Machine-learning estimates:

Cs-Mg-Cu-Zn compound Cs2MgCuZn2 (space group P4/nmm) / ML-r2SCAN meta-GGA / reflectivity (450 nm) 51.5 %
Ag-Zn-Pt compound Ag2ZnPt3 (space group C2/m) / ML-r2SCAN meta-GGA / reflectivity (450 nm) 54.2 %
tantalum molybdenum nitride (Ta35MoN18) (space group Cm) / ML-r2SCAN meta-GGA / reflectivity (450 nm) 49.6 %
As3Se3S (space group Cmcm) / ML-r²SCAN+rVV10 / reflectivity (450 nm) 59.5 %
strontium lanthanum silicide (Sr9LaSi6) (space group I4/m) / ML-r2SCAN meta-GGA / reflectivity (450 nm) 44.8 %
Ba12MgIn3Pd2Pt3 (space group Pmm2) / ML-r2SCAN meta-GGA / reflectivity (450 nm) 37.1 %
TaMnPt6 (space group P4/mmm) / ML-r2SCAN meta-GGA / reflectivity (450 nm) 61.7 %
LaNiSeZn (space group R3m) / ML-r2SCAN meta-GGA / reflectivity (450 nm) 39.2 %
Sr2Cr2GePd8Au5 (space group P1) / ML-r2SCAN meta-GGA / reflectivity (450 nm) 50.7 %
In8Ta3Te4Se (space group R-3m) / ML-r²SCAN+rVV10 / reflectivity (450 nm) 50.9 %
Mg-Sn-In compound MgSnIn14 (space group P4/mmm) / ML-r2SCAN meta-GGA / reflectivity (450 nm) 91.0 %
Co-Rh-Ir compound Co4Rh5Ir (space group P4/mmm) / ML-r2SCAN meta-GGA / reflectivity (450 nm) 68.9 %